Estimated by a model fitted to DFT

Task: estimate the ML-estimated r2SCAN+rVV10 result for P21/m ZrTe3(001) on P213 ZrOS(110) (remark: this method failed a lab check: work of separation).
Answer: ideal work of separation (W_sep) 0.42 J/m2

Q: What does ML-estimated r2SCAN+rVV10 give for Pd2Si(0001) on a 4H SiC(11-20) substrate (remark: this method failed a lab check: work of separation)?
A: The ideal work of separation (W_sep) is 2.71 J/m2.

Task: estimate the ML-estimated r2SCAN+rVV10 result for Nb3Ge(111) on a Co2MnSn(111) substrate.
Answer: ideal work of separation (W_sep) 4.84 J/m2

Task: estimate the ML-estimated r2SCAN+rVV10 result for Be(0001) on a Ti2C(111) substrate.
Answer: ideal work of separation (W_sep) 4.39 J/m2

Q: What does ML-estimated r2SCAN+rVV10 give for VB(001) on a MoSe2(0001) substrate (remark: this method failed a lab check: work of separation)?
A: The ideal work of separation (W_sep) is 1.02 J/m2.

Q: What does ML-estimated r2SCAN+rVV10 give for P63/mmc Ru(10-11) on Pm-3m AuZn(100)?
A: The ideal work of separation (W_sep) is 3.78 J/m2.

Task: estimate the ML-estimated r2SCAN+rVV10 result for LaRu2(100) on a TiW(111) [bcc (111)] substrate.
Answer: ideal work of separation (W_sep) 4.7 J/m2

Task: estimate the ML-estimated r2SCAN+rVV10 result for P6/mmm ScB2(0001) on P42/mnm MoO2(100).
Answer: ideal work of separation (W_sep) 4.13 J/m2

Q: What does ML-estimated r2SCAN+rVV10 give for BaCu2O2(100) on a K2PdCl6(111) substrate?
A: The ideal work of separation (W_sep) is 0.9 J/m2.

Q: What does ML-estimated r2SCAN+rVV10 give for the La(111)/CuAl2-structured Ni2B(112) interface (remark: this method has passed no lab check, and failed one on pairs that react)?
A: The separation work is 3.6 J/m2.

Task: estimate the ML-estimated r2SCAN+rVV10 result for P-62m TaN(11-20) on Fm-3m NbN(100).
Answer: ideal work of separation (W_sep) 2.5 J/m2

Task: estimate the ML-estimated r2SCAN+rVV10 result for P42/nmc HfO2(100) on R-3c Al2O3(01-12).
Answer: ideal work of separation (W_sep) 2.03 J/m2

Q: What does ML-estimated r2SCAN+rVV10 give for R-3m NaErS2(0001) on Amm2 BaTiO3(100)?
A: The ideal work of separation (W_sep) is 0.85 J/m2.

Q: What does ML-estimated r2SCAN+rVV10 give for P-4m2 InGaSb2(100) [zincblende (110)] on R-3m SrCN2(01-12)?
A: The ideal work of separation (W_sep) is 0.38 J/m2.

Q: What does ML-estimated r2SCAN+rVV10 give for the Pb(111)/rock salt-structured KBr(001) interface (remark: this method failed a lab check: a work of adhesion's change between two substrates)?
A: The separation work is 0.27 J/m2.

Q: What does ML-estimated r2SCAN+rVV10 give for Ge(110) on a TiS3(001) substrate?
A: The ideal work of separation (W_sep) is 0.53 J/m2.

Task: estimate the ML-estimated r2SCAN+rVV10 result for P4/nmm TaMoN(001) on Pnma CoB(110).
Answer: ideal work of separation (W_sep) 2.41 J/m2

Task: estimate the ML-estimated r2SCAN+rVV10 result for P63/mmc V2GaC(0001) on Pmc21 ScAlN2(110) [wurtzite (10-10)] (remark: this method failed a lab check: work of separation).
Answer: ideal work of separation (W_sep) 2.78 J/m2

Task: estimate the ML-estimated r2SCAN+rVV10 result for Pm-3m LaMg(100) on Fd-3m Si(110) (remark: this method failed a lab check: work of separation).
Answer: ideal work of separation (W_sep) 2.72 J/m2

Task: estimate the ML-estimated r2SCAN+rVV10 result for YZn(111) on a Na3OCl(100) substrate (remark: this method failed a lab check: work of separation).
Answer: ideal work of separation (W_sep) 1.94 J/m2

Q: What does ML-estimated r2SCAN+rVV10 give for Nb3Ge(110) on a Nb3Pt(110) substrate?
A: The ideal work of separation (W_sep) is 5.26 J/m2.

Q: What does ML-estimated r2SCAN+rVV10 give for TiAl(001) on a TmIn3(100) substrate?
A: The ideal work of separation (W_sep) is 3.37 J/m2.

Task: estimate the ML-estimated r2SCAN+rVV10 result for Pm-3m FeRh(110) on I-42d CuAlS2(110) (remark: this method failed a lab check: work of separation).
Answer: ideal work of separation (W_sep) 1.76 J/m2

Q: What does ML-estimated r2SCAN+rVV10 give for IrO2(101) on a Ga2AsP(001) [zincblende (100)] substrate (remark: this method failed a lab check: work of separation)?
A: The ideal work of separation (W_sep) is 1.58 J/m2.

Q: What does ML-estimated r2SCAN+rVV10 give for Al(110) on a Sr3GeO(010) substrate (remark: this method failed a lab check: work of separation)?
A: The ideal work of separation (W_sep) is 1.37 J/m2.

Q: What does ML-estimated r2SCAN+rVV10 give for Fm-3m TaN(100) on Fd-3m SrPd2(110)?
A: The ideal work of separation (W_sep) is 1.95 J/m2.

Task: estimate the ML-estimated r2SCAN+rVV10 result for monoclinic HfZrO4(001) [ferroelectric hafnia (100)] on a Rb2PtCl6(100) substrate.
Answer: ideal work of separation (W_sep) 0.28 J/m2

Q: What does ML-estimated r2SCAN+rVV10 give for Pnma PtSi(101) on Pm-3m CoGa(110)?
A: The ideal work of separation (W_sep) is 2.77 J/m2.

Task: estimate the ML-estimated r2SCAN+rVV10 result for Pd(001) on LiYF4(101) (scheelite structure) (remark: this method failed a lab check: a work of adhesion's change between two substrates).
Answer: separation work 0.53 J/m2

Task: estimate the ML-estimated r2SCAN+rVV10 result for P4/mmm CuAu(101) on P6/mmm YSi2(10-10).
Answer: ideal work of separation (W_sep) 2.39 J/m2

Task: estimate the ML-estimated r2SCAN+rVV10 result for KCl(100) on a BaMgF4(010) substrate.
Answer: ideal work of separation (W_sep) 0.29 J/m2

Q: What does ML-estimated r2SCAN+rVV10 give for CuAu(110) on a BaTi2O5(10-1) substrate (remark: this method failed a lab check: work of separation)?
A: The ideal work of separation (W_sep) is 1.14 J/m2.